Estimated by a model fitted to DFT

[ML-predicted r2SCAN+rVV10] BaAg2(121) (Imma)/ThGe(100) (Fm-3m) stack: work of interfacial separation = 1.4 J m-2
[ML-predicted r2SCAN+rVV10] LaP(100) (Fm-3m)/Na2Te(110) (Fm-3m) stack: work of interfacial separation = 0.5 J m-2
[ML-predicted r2SCAN+rVV10] Sr3P2O8(0001) (R-3m)/Mg4Nb2O9(0001) (P-3c1) stack: work of interfacial separation = 2 J m-2
[ML-predicted r2SCAN+rVV10] Pt(110) (Fm-3m)/Bi2MoO6(120) (Pca21) stack (remark: this method failed a lab check: work of separation): work of interfacial separation = 1.4 J m-2
[ML-predicted r2SCAN+rVV10] Pmc21 ScAlN2(100) [wurtzite (11-20)] on R-3 CaPdF6(01-12): work of interfacial separation = 2.8 J m-2
[ML-predicted r2SCAN+rVV10] Pbam Ru5Si3(100) on P-3m1 AgScSe2(10-10) (remark: this method failed a lab check: work of separation): work of interfacial separation = 2.3 J m-2
[ML-predicted r2SCAN+rVV10] TiSi2(010) (Cmcm)/Ca2Ge(100) (Pnma) stack (remark: this method failed a lab check: work of separation): work of interfacial separation = 1.3 J m-2
[ML-predicted r2SCAN+rVV10] CuAl(001) (C2/m)/MoO3(100) (Pnma) stack (remark: this method failed a lab check: work of separation): work of interfacial separation = 1.8 J m-2
[ML-predicted r2SCAN+rVV10] Ti(0001) (P63/mmc)/Li(111) (Im-3m) stack: work of interfacial separation = 1.9 J m-2
[ML-predicted r2SCAN+rVV10] Pd7Se4(100) (P21212)/HfO2(001) (P42/nmc) stack (remark: this method failed a lab check: work of separation): work of interfacial separation = 0.9 J m-2
[ML-predicted r2SCAN+rVV10] Ni3P(101) (I-4)/AgAlS2(110) (I-42d) stack (remark: this method failed a lab check: work of separation): work of interfacial separation = 1.3 J m-2
[ML-predicted r2SCAN+rVV10] CuAu3(111) (Pm-3m)/SrCu2O2(100) (I41/amd) stack (remark: this method failed a lab check: work of separation): work of interfacial separation = 1.3 J m-2
[ML-predicted r2SCAN+rVV10] BaTe2(100) (I4/mcm)/SrMg2Bi2(10-11) (P-3m1) stack: work of interfacial separation = 0.5 J m-2
[ML-predicted r2SCAN+rVV10] Ir2Si(010) (Pnma)/NdAlO3(11-20) (R-3c) stack (remark: this method failed a lab check: work of separation): work of interfacial separation = 1.6 J m-2
[ML-predicted r2SCAN+rVV10] Fm-3m LiBr(100) on Pnma NdScO3(100): work of interfacial separation = 0.7 J m-2
[ML-predicted r2SCAN+rVV10] MoO2(001) (P42/mnm)/CuTe(001) (Pmmn) stack: work of interfacial separation = 0.7 J m-2
[ML-predicted r2SCAN+rVV10] TaB2(10-11) (P6/mmm)/Li3As(0001) (P63/mmc) stack (remark: this method failed a lab check: work of separation): work of interfacial separation = 1.2 J m-2
[ML-predicted r2SCAN+rVV10] P6222 TaGe2(10-10) on Fm-3m LaS(100): work of interfacial separation = 1.9 J m-2